crystal; symmetry; functional; predicted band-gap energy [eV]
Sc₄In₃GaS₁₂; P2₁/m; ML-HSE06; 2.58